{"formula": "triclinic CaMgO7P2", "sg": "P-1", "case": "C(O)", "xc": "ML-HSE06", "remark": "further charges may be stable", "transition level above valence band (+1/0) [eV]": 3.1}
{"formula": "(017)-oriented orthorhombic B4Hf2Ta surface", "sg": "Immm", "xc": "ML-r2SCAN", "surface energy [J/m2]": 3.2}